Machine-learning estimates for possibly hypothetical materials

Task: estimate the ML-r2SCAN result for the (113) surface of Mn2Ni8Ga3Al2Si in P4mm.
Answer: surface formation energy 1.7 J m⁻²

Task: estimate the ML-r2SCAN result for the (111) surface of Ba2TiNbO6 in Fm-3m.
Answer: surface formation energy 1.6 J m⁻²

Q: What does ML-r2SCAN give for a (010)-oriented Li2CuSiO4 surface in Pmn21?
A: The surface formation energy is 0.5 J m⁻².

Task: estimate the ML-r2SCAN result for the (10-11) surface of LiNb2B6 in P6/mmm.
Answer: surface formation energy 2.8 J m⁻²

Q: What does ML-r2SCAN give for the (111) surface of LaNAl3 in I4mm?
A: The surface formation energy is 1.1 J m⁻².

Task: estimate the ML-r²SCAN+rVV10 result for a (10-10)-oriented Y3S4 surface in P63/m.
Answer: surface formation energy 0.8 J m⁻²

Task: estimate the ML-r²SCAN+rVV10 result for a (101)-oriented Mg2Cd2Te3Se surface in C2.
Answer: surface formation energy 0.4 J m⁻²

Task: estimate the ML-r2SCAN result for a (103)-oriented CaLaAgS3 surface in Pnma.
Answer: surface formation energy 0.6 J m⁻²

Q: What does ML-r2SCAN give for a (11-23)-oriented BaSrCuGa surface in R3m?
A: The surface formation energy is 0.4 J m⁻².

Task: estimate the ML-r2SCAN result for a (100)-oriented V5Fe10Ga4Ge surface in I4/m.
Answer: surface formation energy 2.3 J m⁻²

Task: estimate the ML-r²SCAN+rVV10 result for the (210) surface of Hf6InCd in Pm-3.
Answer: surface formation energy 2.1 J m⁻²

Q: What does ML-r2SCAN give for a (11-20)-oriented LiPb3SiSe4I3 surface in P63?
A: The surface formation energy is 0.2 J m⁻².

Task: estimate the ML-LDA result for the (131) surface of Nb3C2 in C2/m.
Answer: surface formation energy 2.4 J m⁻²

Q: What does ML-r²SCAN+rVV10 give for a (211)-oriented Sr4In2Te2S5 surface in P4/mbm?
A: The surface formation energy is 0.7 J m⁻².

Q: What does ML-r²SCAN+rVV10 give for the (011) surface of Dy4Si4SeS13 in P21212?
A: The surface formation energy is 0.6 J m⁻².

Q: What does ML-PBEsol give for the (100) surface of K16GdTl22F3 in I4/mmm?
A: The surface formation energy is 0.3 J m⁻².